a-La0.9Ca0.1O1.45/GaN heterojunction by ML-r2SCAN with hybrid band edges (remark: a learned potential made the glass; this method failed a lab check) → electron tunneling barrier 1.65 eV
a-La0.9Zn0.1O1.45/Si heterojunction by ML-r2SCAN with hybrid band edges (remark: a learned potential made the glass; this method failed a lab check) → electron tunneling barrier 1.72 eV
amorphous Ge0.6Al0.4O1.8 on 4H-SiC by ML-r2SCAN with hybrid band edges (remark: a learned potential made the glass; this method failed a lab check) → electron tunneling barrier 0.22 eV
a-Sc0.5Ta0.5O1.45N0.36/GaN heterojunction by ML-r2SCAN with hybrid band edges (remark: a learned potential made the glass; this method failed a lab check) → electron tunneling barrier 1.04 eV
a-Ge0.6B0.4O1.8/InGaAs2 heterojunction by ML-r2SCAN with hybrid band edges (remark: a learned potential made the glass; this method failed a lab check) → electron tunneling barrier 2.74 eV
a-Mg0.9V0.1O1.15/Si heterojunction by ML-r2SCAN with hybrid band edges (remark: a learned potential made the glass; this method failed a lab check) → electron tunneling barrier 1.19 eV
amorphous Hf0.8Mg0.2O1.8 on monolayer MoS2 by ML-r2SCAN with hybrid band edges (remark: a learned potential made the glass; this method failed a lab check) → electron tunneling barrier 2.64 eV
a-As2O5/4H-SiC heterojunction by ML-r2SCAN with hybrid band edges (remark: a learned potential made the glass; this method failed a lab check) → electron tunneling barrier 0.67 eV
a-Sc0.8Sn0.2O1.6/InGaAs2 heterojunction by ML-r2SCAN with hybrid band edges (remark: a learned potential made the glass; this method failed a lab check) → electron tunneling barrier 2.13 eV
a-In0.6Tb0.4O0.91N0.39/GaAs heterojunction by ML-r2SCAN with hybrid band edges (remark: a learned potential made the glass; this method failed a lab check; 4f levels left out) → electron tunneling barrier -0.53 eV
amorphous Hf1O1.71P0.19 on 4H-SiC by ML-r2SCAN with hybrid band edges (remark: a learned potential made the glass; this method failed a lab check) → electron tunneling barrier 0.90 eV
a-Sn0.9Ge0.1O1.22N0.52/GaN heterojunction by ML-r2SCAN with hybrid band edges (remark: a learned potential made the glass; this method failed a lab check) → electron tunneling barrier -0.68 eV